# Output of a DFT surrogate for materials that may not exist

| compound | symmetry | case | theory | remark | result |
|---|---|---|---|---|---|
| Ag₂HgSnSe₄ | No. 121 | (100)-oriented surface | ML-r²SCAN+rVV10 | - | ionization potential 5.5 eV |
| Sr₀.₅Pb₀.₅Zr₀.₅Hf₀.₅O₃–CaZr₀.₇₅Sn₀.₂₅O₃ heterointerface grown on BaSn₀.₂₅Ti₀.₇₅O₃(001) | - | - | an ML model of a dielectric-dependent hybrid + spin-orbit coupling | this method failed a lab check | electron barrier from the first layer into the second 1.0 eV |
| hexagonal Co(0001)/hexagonal Sc₂O₂S(0001) interface | - | - | ML-r²SCAN+rVV10 with HSE06 band edges | this method failed a lab check | electron barrier 1.1 eV |
| SnH2F4 | Cc | - | ML-r²SCAN+rVV10 | - | bulk modulus 18 GPa |
| amorphous Mg41La30Ti15Si14 oxide | - | - | ML-HSE | a learned potential made the glass | estimated gap with tail states 4.8 eV |
| YInS₃ | No. 40 | - | ML-r²SCAN and r²SCAN+rVV10 | - | static dielectric constant 10 |
| Sr₂InO₃Cl | No. 113 | migration of the Sr vacancy, ion charge: 2, path: the easiest | ML-r²SCAN on a learned potential's paths | - | migration barrier 1.2 eV |
| RbCoTe₂ | No. 164 | - | ML-r²SCAN+rVV10 | - | hole mass 1.1 m_e |
| Li₅PuV₄In₄O₂₀ | No. 2 | - | ML-r²SCAN+U | without LO-TO splitting | highest zone-center phonon frequency 903 cm⁻¹ |
| H₄Ta₄₈Zr₄₈ glass (2.212 g/cm3) | - | - | ML-r²SCAN+rVV10 | a learned potential made the glass | formation energy 0.3 eV/atom |
| B₀.₆₃Al₀.₃₇OxNy glass (N/(N+O) = 0.49) | - | - | ML-r²SCAN | a learned potential made the glass | static dielectric constant 6.6 |
| ordered ThTe₀.₅S₂.₅ | No. 63 | (110)-oriented surface | ML-r²SCAN+rVV10 | - | ionization potential 5.8 eV |
| tetragonal FePd(001)/zircon-type TaBO₄(100) interface | - | - | ML-r²SCAN+rVV10 with HSE06 band edges | this method failed a lab check | electron barrier 1.1 eV |
| Se₃Ba₂ | No. 9 | - | ML-r²SCAN and r²SCAN+rVV10 | - | electronic permittivity 6.0 |
| NiPd₄Pt₃ | No. 139 | (110)-oriented surface | ML-GGA-PBEsol | - | surface energy 2.0 J/m² |
| Si₀.₉Sr₀.₁OxNy glass (N/(N+O) = 0.57) | - | - | ML-r²SCAN with HSE06's shift | a learned potential made the glass; this method failed a lab check | estimated Tauc gap 4.9 eV |